* Au2 Ga1 In4 Mg5 (I4/mmm, tetragonal): ML-r2SCAN states at Fermi level 0.341 per eV per atom
* Ag2 O7 S2 (P1̄, triclinic), Cl-on-O substitution: ML-r²SCAN with HSE06 band edges (remark: further charges may be stable) transition level below conduction band (+1/0) 2.27 eV
* Al6 Ga23 (Fm3̄m, cubic): ML-r2SCAN interband ε2 (0.75 eV) 148
* B1 Ir2 Mg2 (Cmmm, orthorhombic): ML-r2SCAN transverse sound speed 2.63 km/s